A fitted model's guesses for real and hypothetical materials.

Formula	Space group	Case	Method	Remark	Result
Y17Sc6RuO36	P1, no. 1	-	ML-r2SCAN	-	volume 13.7 Å³/atom
BaB3H6C6O7	P-1	-	ML-r2SCAN+rVV10	-	universal anisotropy index 7.4
P63/mmc Zr2N2S(0001) on P-62m SrP(10-10)	-	-	ML-r2SCAN+rVV10	-	interface dipole 1.49 eV
CaMgSiTe4	C2/m, no. 12	-	ML-r2SCAN+rVV10 shifted to the HSE06 gap	-	onset of direct absorption at 10 per μm 2.71 eV
Mg2RuH4	Cmcm, no. 63	-	ML-r2SCAN	-	hole polaron binding 74 meV
AlFe15	Pm-3m, no. 221	-	ML-r2SCAN	-	bulk over shear modulus 2.53
In2Se2S	I41md	interstitial H, in the growth that favours it most	ML-r2SCAN+rVV10 with HSE06 band edges	further charges may be stable	formation energy with Fermi level at valence band top (charge -1) 3.38 eV
hexagonal ScB2(11-20)/orthorhombic Ca2SnO4(010) junction	-	-	ML-r2SCAN+rVV10	-	interface dipole 0.26 eV
MgFe3Ni2O6	C2/m, no. 12	-	ML-r2SCAN	-	gap slope with pressure 14 meV/GPa
W3Co7	C2/m, no. 12	-	ML-r2SCAN	-	lowest plasma frequency 2.35 eV
Y2V6Ni5Te22	R-3m, no. 166	-	ML-r2SCAN+rVV10	-	interband ε2 (5 eV) 7.62
ordered Rb0.4Na0.6MnRu2O8	I-4, no. 82	-	ML-r2SCAN	-	spin polarisation at Fermi level 66 %
Ag2ZnSnSeS3	Cm, no. 8	-	ML-r2SCAN+rVV10 and r2SCAN	-	electron polaron mass 0.120 m_e
Zr6Ta4Cu2Se9O14	P-1	-	ML-r2SCAN	-	bulk over shear modulus 2.06
MnZn3Te4	Cm, no. 8	-	ML-r2SCAN	-	elastic constant (C12) 32 GPa
cubic HfIr3(100)/orthorhombic Si2CN4(100) contact	-	-	ML-r2SCAN+rVV10 with HSE06 band edges	this method failed a lab check	hole barrier 2.66 eV
Si0.875Ge0.125/Si0.25Ge0.75 heterojunction (substrate: Si(001))	-	-	ML-HSE06 + SOC	-	predicted first layer's gap 1.02 eV
Pt2Co2Sn	I4/mmm, no. 139	-	ML-r2SCAN	-	reflectance (450 nm) 54.4 %
InMnGe	P-62m, no. 189	-	ML-r2SCAN	-	resistivity times mean free path 18.9 ×10⁻¹⁶ Ω m²
Sc3In2	R-3m, no. 166	-	ML-r2SCAN	-	mean sound speed 3.02 km/s
ordered Cs0.5K0.5AlTe2	C2/c, no. 15	-	ML-r2SCAN+rVV10	-	magnetic moment 0.000 μB/atom
Zr3TiO8	Ia-3, no. 206	-	ML-HSE06	-	electronic polarisability 18.0 Å³ per formula unit
Ac2Be2O5	C2/c, no. 15	-	ML-r2SCAN	-	mean longitudinal polar phonon 55.0 meV
Ge0.96875Sn0.03125/Si0.46875Ge0.53125 on AlAs0.4375P0.5625(001)	-	-	ML-HSE06 + SOC	-	predicted first layer's gap 0.56 eV